Estimates from a network trained on simulations (not calculations).

ML-HSE06 hybrid DFT run on orthorhombic potassium trichlorostannate (space group P2_12_12_1) finished: predicted E_gap = 4.06 eV
ML-HSE06 hybrid DFT run on orthorhombic BLu3O6 (space group Pnma) finished: predicted E_gap = 6.13 eV
ML-r2SCAN meta-GGA run on Sr4N2HBr (space group P-1) finished: ΔEf = -1.09 eV per atom
ML-HSE06 hybrid DFT run on triclinic ordered Sr0.5Ca1.5ScSbO6 (space group P1) finished: ΔEf = -2.78 eV per atom
ML-r2SCAN meta-GGA run on trigonal BaMg2Sb2 (barium magnesium antimonide) (space group P-3m1), (0001) face finished: valence band maximum below the vacuum level = 4.20 eV
ML-r²SCAN+rVV10 with HSE06 band edges run on Bi(0001)/NaCl(001) interface finished: ΦBn = 3.16 eV
ML-HSE06 hybrid DFT run on rhombohedral La3ErO6 (lanthanum erbium oxide) (space group R-3) finished: high-frequency dielectric constant = 3.70
ML-r²SCAN with HSE06 band edges run on hexagonal BBaF2GaO3 (space group P6_3/m), Be-for-B substitution (remark: further charges may be stable) finished: (0/-1) charge transition level above the VBM = 1.99 eV
ML-r²SCAN+rVV10 run on 1L SnSe on an AuAl2(111) electrode finished: work of adhesion W_adh for rigid separation = 1.16 J/m²
ML-r²SCAN+rVV10 run on monoclinic tricalcium tungstate (space group P2_1/c) finished: electron band mass = 1.25 m₀
ML-r2SCAN meta-GGA run on amorphous SiO2/HfO2 with an oxide layer of 75% Li and 25% Mg (remark: a learned potential made the glass; this method failed a lab check; the HfO2 is largely crystalline) finished: threshold voltage shift = -0.750 V
ML-r²SCAN+rVV10 run on hexagonal SrPdTe (strontium palladium telluride) (space group P6_3/mmc) finished: predicted E_gap = 0.00 eV
ML-r2SCAN meta-GGA run on Sr7B2 (space group P4/mmm) finished: ΔEf = 0.00 eV per atom
ML-r2SCAN meta-GGA run on Tl2ZrTeO6 (space group R3) (remark: without LO-TO splitting) finished: highest-frequency Γ mode without LO–TO splitting = 722 1/cm
ML-r²SCAN+rVV10 run on a-Hf0.91As0.09 (remark: a learned potential made the glass) finished: ρ = 13.23 g/cm3
ML-r2SCAN meta-GGA run on Zr3Co6Sn4IrRh2 (space group R3m) finished: ħω_p = 2.32 eV
ML-r2SCAN meta-GGA run on Cr2PBO6 (space group P-1) finished: elastic shear modulus = 80 GPa
ML-r2SCAN meta-GGA run on cubic Zr6NbN8 (zirconium niobium nitride) (space group P4_332) finished: ħω_p = 4.68 eV
ML-HSE06 hybrid DFT run on orthorhombic AgH20C15N5O10 (space group P2_12_12_1) finished: predicted E_gap = 3.66 eV
ML-HSE06 hybrid DFT run on NbPoTeH (space group Cmc21) finished: predicted E_gap = 1.08 eV
ML-HSE06 hybrid DFT run on monoclinic NaBaF3 (sodium barium fluoride) (space group P2_1/c), (001) face, from the bulk band edges finished: valence band maximum below the vacuum level = 7.88 eV
ML-r²SCAN, quasi-harmonic to first order run on L12 AuNi3 finished: αV/3 at room temperature (r2SCAN) = 13.4 ×10⁻⁶ K⁻¹
ML-DFT (PBEsol) run on monoclinic Zr3Be2B4 (zirconium beryllium boride) (space group C2/m) finished: ΔEf = -0.75 eV per atom
ML-r²SCAN+rVV10 with HSE06 band edges run on bcc Ta(110) on a tetragonal Tb2O2Te(103) substrate (remark: this method failed a lab check; 4f levels left out) finished: ΦBn = 0.20 eV
ML-r²SCAN+rVV10 run on PtSb2S4 (space group P21/c) finished: bulk modulus = 31.2 GPa
ML-r²SCAN+rVV10 run on non-crystalline Sn0.71Zn0.15Ga0.14O1.78 (remark: a learned potential made the glass) finished: tensile modulus = 126 GPa
ML-r²SCAN+rVV10 run on CaZn7(O2)8 (space group R-3), (0001) surface finished: valence band maximum below the vacuum level = 5.43 eV
ML-r2SCAN meta-GGA run on Zr (space group P63/mmc), dilute La solute finished: E_sol relative to the pure solute element = 0.73 eV
ML-r2SCAN meta-GGA run on Y2MgGa3 (space group P-3m1), (10-14) surface finished: surface energy σ = 1.07 J/m²
ML-r2SCAN meta-GGA run on tetragonal K-Au-Ga compound KAu4Ga6 (space group I4/mmm) finished: elastic shear modulus = 14.6 GPa
ML-r2SCAN meta-GGA run on Ti36GeSi17N18 (space group P-6m2) finished: elastic shear modulus = 122 GPa
ML-r2SCAN meta-GGA run on Ga16Ag35Bi5 (space group P-1) finished: ΔEf = 0.03 eV per atom